These calculated values have been blurred a little, so none is exact

According to approximate HSE06, an In–Sn defect pair (In_Ge–Sn_Ge) in diamond-cubic Ge [No. 227] has a binding energy Eb (neutral defects, isolated defects minus complex) of 0.07 eV. At the approximate HSE06 level, a Ge–Hf defect pair (Ge_Si–Hf_Si) in low quartz (O2Si) shows a binding energy Eb (Fermi energy at mid-gap, isolated defects minus complex) of -0.14 eV. According to approximate HSE06, a Cl–Ge defect pair (Cl_O–Ge_Al) in α-Al2O3 has a binding energy Eb (Cl_O⁺¹ + Ge_Al⁻² → (Cl_O–Ge_Al)⁻¹, isolated defects minus complex) of 1.95 eV. At the approximate HSE06 level, Be on Ga's site next to C on O's site in β-Ga2O3 [C2/m] shows a (+3/+1) thermodynamic transition level above the valence band edge of 2.9 eV. According to approximate HSE06, a Zn–F defect pair (Zn_Ga–F_i) in wurtzite GaN [No. 186] (remark: Zn_Ga–F_i(+1) can rearrange into a lower defect; Zn_Ga–F_i can rearrange into a lower defect) has a (+1/0) thermodynamic transition level above the valence band edge of 0.37 eV. At the approximate HSE06 level, a F–Zr defect pair (F_O–Zr_In) in bixbyite In2O3 [No. 206] shows a binding energy Eb (F_O⁺¹ + Zr_In⁺¹ → (F_O–Zr_In)⁺², isolated defects minus complex) of -0.47 eV. At the approximate HSE06 level, a Mg–Zr defect pair (Mg_Sc–Zr_Sc) in cubic O3Sc2 shows a (0/-2) thermodynamic transition level above the valence band edge of 5.3 eV. At the approximate HSE06 level, an O–O defect pair (O_i–O_i) in monoclinic O2Zr shows a binding energy Eb (O_i⁻² + O_i⁻² → (O_i–O_i)⁻⁴, isolated defects minus complex) of -0.82 eV. At the approximate HSE06 level, a S–vacancy defect pair (S_N–Vac_N) in wurtzite AlN [No. 186] shows a binding energy Eb (S_N⁰ + Vac_N⁻² → (S_N–Vac_N)⁻², isolated defects minus complex) of 1.98 eV. At the approximate HSE06 level, a Mg–S defect pair (Mg_Hf–S_O) in monoclinic HfO2 shows a binding energy Eb (Mg_Hf⁻² + S_O⁺² → (Mg_Hf–S_O)⁰, isolated defects minus complex) of 2.18 eV. At the approximate HSE06 level, a Sr–H defect pair (Sr_Hf–H_i) in HfO4Zr [No. 7] (ordered arrangement of the alloy atoms) shows a binding energy Eb (Sr_Hf⁻² + H_i⁻¹ → (Sr_Hf–H_i)⁻³, isolated defects minus complex) of 0.12 eV. According to approximate HSE06, a F–O defect pair (F_i–O_i) in 4H-CSi [No. 186] has a binding energy Eb (F_i⁻¹ + O_i⁰ → (F_i–O_i)⁻¹, isolated defects minus complex) of 1.08 eV. At the approximate HSE06 level, an As–Mg defect pair (As_C–Mg_C) in C [No. 227] shows a (0/-1) thermodynamic transition level above the valence band edge of 2.99 eV. At the approximate HSE06 level, a beryllium divacancy (Vac_Be–Vac_Be) in wurtzite BeO [No. 186] (remark: v_Be–v_Be(+1) can rearrange into a lower defect; the host may rearrange around v_Be–v_Be(+1); v_Be–v_Be can rearrange into a lower defect) shows a (+1/0) thermodynamic transition level above the valence band edge of 0.96 eV. At the approximate r2SCAN level, N_i diffusion in zircon-type HfO4Si (triply negative) shows a migration energy barrier along the [0 1 0] direction of 1.29 eV. At the approximate r2SCAN level, Cr_i diffusion in orthorhombic N2OSi2 (singly positive, unpaired electrons: 5) shows a migration energy barrier along the [0 0 1] direction of 0.57 eV. At the approximate HSE06 level, a vacancy–H defect pair (Vac_O–H_i) in zircon-type O4SiZr shows a binding energy Eb (Vac_O⁻¹ + H_i⁻¹ → (Vac_O–H_i)⁻², isolated defects minus complex) of 1.16 eV. At the approximate HSE06 level, Mg on Zn's site next to a vacancy of In in InGaZnO4 [P2/m] (an ordered alloy) (remark: the host may rearrange around Mg_Zn–v_In(0); Mg_Zn–v_In can rearrange into a lower defect; the host may rearrange around v_In(0)) shows a binding energy Eb (neutral defects, isolated defects minus complex) of 0.18 eV. According to approximate HSE06, a Be–vacancy defect pair (Be_Ga–Vac_In) in CuAu-I ordered As2GaIn [No. 115] (ordered arrangement of the alloy atoms) (remark: Be_Ga–v_In(0) can rearrange into a lower defect; the host may rearrange around Be_Ga–v_In(0); Be_Ga–v_In can rearrange into a lower defect) has a (0/-2) thermodynamic transition level above the valence band edge of 0.62 eV. According to approximate HSE06, a Mg–vacancy defect pair (Mg_B–Vac_B) in zinc-blende BN (remark: Mg_B–v_B can rearrange into a lower defect) has a (-1/-2) thermodynamic transition level above the valence band edge of 2.85 eV. At the approximate HSE06 level, a Ge–C defect pair (Ge_Si–C_i) in diamond cubic Si [No. 227] shows a binding energy Eb (neutral defects, isolated defects minus complex) of 0.18 eV. At the approximate HSE06 level, a N–N defect pair (N_O–N_O) in rhombohedral AlLaO3 shows a binding energy Eb (neutral defects, isolated defects minus complex) of 0.74 eV. According to approximate r2SCAN, vanadium migration by the interstitial mechanism in GeO2 [P3121] (α-quartz, charge +2, unpaired electrons: 3) has a migration energy barrier along the [0 0 1] direction of 0.51 eV.